This document contains no calculations or measurements, only machine-learned estimates of what each named method would give. Some random noise has been added.

[ML-estimated HSE06] The pairing energy (isolated neutral defects minus neutral pair, positive if bound) for a defect pair in SiGe, ordered as zinc blende (the real alloy is random) with a single La atom replacing Si next to the Zn-on-Si substitution is 0.7 eV.
The value we adopt for the ML-estimated r2SCAN+rVV10 work of separation of Ni(001) on baddeleyite-type ZrO2(-111) with 6.8e14 atoms/cm² of H where the two meet (remark: this method failed a lab check: a work of adhesion's change between two substrates) is about 1.10 J/m2.
What does ML-estimated r2SCAN give for the segregation energy (final minus initial energy as the dopant leaves the semiconductor interior for the best interface site) of Al on a host lattice site at an interface site in the Sn/Ge(001) stack (remark: an idealized interface)? -0.34 eV.
Going by ML-estimated r2SCAN, the best-site segregation energy for the LaIr2/Si(110) heterointerface hosting Al substituting for Si (remark: an idealized interface) should be about -1.0 eV.
For the Au_Ge substitutional defect in the first coordination shell of one Mg atom in place of a host Ge atom in Ge, we find the ML-estimated HSE06 pair binding energy (energy of the isolated neutral defects minus that of the neutral pair) to be about 1.1 eV.
The ML-estimated r2SCAN+rVV10 number for the impurity-modified work of separation of a layer of Sn(100) on a substrate of δ-MoN-type MoN(0001) with 7.0 atoms/nm² of O sandwiched between them (remark: this method has passed no lab check, and failed one on pairs that react) is about 1.4 J/m².
With the ML-estimated r2SCAN functional, the work of separation (relaxed separated slabs minus the joined interface, per unit area, with the impurity on its preferred side) for a film of RuAl(110) on β-gallia-type Al2O3(100) with 1.1e15 S atoms per square centimetre at the interface (remark: not checked against measurements) works out to 0.0 J/m².
Result for an extra Ru atom between lattice sites in the interfacial region of amorphous ScTaO4/Si(001) (remark: an idealized interface; a learned potential made the glass), ML-estimated r2SCAN level, interfacial segregation energy: about 0.02 eV.
Here the pair binding energy (energy of the isolated neutral defects minus that of the neutral pair) for the 1NN complex of the C_Al substitutional defect with one F atom in an interstitial position in rhombohedral LaAlO3 is given by ML-estimated HSE06 as 4.9 eV.
For the W(110)/X1 oxyorthosilicate-type La2SiO5(-101) boundary decorated with 6.9e14 atoms/cm² of Cl (remark: not checked against measurements), ML-estimated r2SCAN gives the relaxed work of adhesion as 0.15 J/m².
The ML-estimated HSE06 data give the incremental interstitial binding energy for vanadium at an interstitial site held at a vacancy whose nearest neighbours include four P in Si (remark: all defects neutral) as 2.3 eV.
The pair dissociation energy (energy needed to split the neutral pair into isolated neutral defects) that ML-estimated HSE06 assigns to Ta at a site normally held by Ga with the Sb-on-As substitution as its nearest neighbour in zinc-blende GaAs is 0.57 eV.
